Estimated by a model fitted to DFT

compound  symmetry  system  method  remark  result
polar orthorhombic HfO2  Pca21  complex of N replacing an O atom and Sn at a Hf site  ML-predicted HSE06  shallow levels aren't counted  ε(+3/+2) above the valence band maximum 1.73 eV
wurtzite GaN  P63mc  C on N's site next to Hf on Ga's site  ML-estimated HSE06  shallow levels aren't counted  transition level above valence band (+1/0) 0.32 eV
α-Al2O3  -  Na occupying one Al site and a single C atom replacing Al side by side  surrogate HSE06  shallow levels aren't counted  transition level for +2/+1 relative to the VBM 0.44 eV
β-Ga2O3  -  Al on Ga's site next to interstitial Co  ML-predicted HSE06  shallow levels aren't counted  transition level above valence band (+2/+1) 2.54 eV